compound; space group; method; result
Be3VO4; Pm-3m, cubic; ML-HSE06, on the structure from r2SCAN+U; optical permittivity ε_opt 3.7
AgCdAsO4; P63mc, hexagonal; ML-r²SCAN; optical permittivity ε_opt 3.8
ZnHfF6·4H2O; P21/c, monoclinic; ML-r2SCAN+rVV10 and HSE06; optical permittivity ε_opt 2.2
Ba6In2Co4O15; P3m1, trigonal; ML-r2SCAN+U and PBEsol+U; optical permittivity ε_opt 5.1
KSrBP2O8; Pmn21, orthorhombic; ML-r²SCAN; ion-clamped dielectric constant (r²SCAN) 2.5
Rb2SrUSe4; P2/m, monoclinic; ML-HSE; optical permittivity ε_opt 4.5
Be2SiB6S11; C2, monoclinic; ML-HSE; optical permittivity ε_opt 6.3
Rb3La(AsO4)2; P21; ML-r²SCAN; optical permittivity ε_opt 2.8
BaCa(HPO4)2; C2/m; ML-r²SCAN; ion-clamped dielectric constant (r²SCAN) 2.7
Ag(SO2)(BiF6); P21/c, monoclinic; ML-r²SCAN; ion-clamped dielectric constant (r²SCAN) 2.6
BiCuRbO6; P42nm, tetragonal; ML-HSE; optical permittivity ε_opt 6.3
lithium indium diselenide; I41/amd, tetragonal; ML-r²SCAN; ion-clamped dielectric constant (r²SCAN) 9
AgIn2Al2As3Se2; I-4m2, tetragonal; ML-r²SCAN; ion-clamped dielectric constant (r²SCAN) 9
nickel diselenite; C2/c, monoclinic; ML-HSE; optical permittivity ε_opt 3.7
GaAl4N5; Cmc21; ML-HSE; optical permittivity ε_opt 4.4
HgNb2Se6; P1, triclinic; ML-HSE06, on the structure from r2SCAN; electronic contribution to the relative permittivity at the HSE06 level 11
dittmarite-type KMnPO4·H2O; -; ML-r2SCAN+U and HSE06; optical permittivity ε_opt 2.5
La(GaF4)3; P63/m; ML-HSE; optical permittivity ε_opt 2.1
Tl3In4SbSe7S2; Cmc21, orthorhombic; ML-r²SCAN; ion-clamped dielectric constant (r²SCAN) 8
Ba2Ag2Se3; C2/m, monoclinic; ML-r2SCAN and r2SCAN+rVV10; optical permittivity ε_opt 6.5
VYO4; I41/a, tetragonal; ML-r²SCAN; ion-clamped dielectric constant (r²SCAN) 4.7
Ca3ZnTa2O9; P-3m1, trigonal; ML-r²SCAN; ion-clamped dielectric constant (r²SCAN) 4.3
Ba2Sr4TiGe3Pt2O18; C2/c, monoclinic; ML-r²SCAN; optical permittivity ε_opt 4.5
K2LiAl3O6; Fmm2, orthorhombic; ML-r²SCAN; optical permittivity ε_opt 2.6
rhenium tribromide; R-3m, rhombohedral; ML-r2SCAN and r2SCAN+rVV10; optical permittivity ε_opt 5.1
Y2CoAlO6; P21/c, monoclinic; ML-r2SCAN+U and HSE06; optical permittivity ε_opt 4.5
Li4CeSc3SeO7; P1, triclinic; ML-r²SCAN; optical permittivity ε_opt 4.6
RbCuO3F3; Pnma, orthorhombic; ML-HSE06, on the structure from r2SCAN; optical permittivity ε_opt 2.4
ZnCd3Si4P8; Cc, monoclinic; ML-HSEsol; optical permittivity ε_opt 9
AgGa3As2Se2; P-4m2, tetragonal; ML-r²SCAN; optical permittivity ε_opt 10
YScCdTe4; Pm, monoclinic; ML-r2SCAN and r2SCAN+rVV10; optical permittivity ε_opt 9
Cs9Ga2Bi3PdSe13; C2; ML-HSE; optical permittivity ε_opt 4.7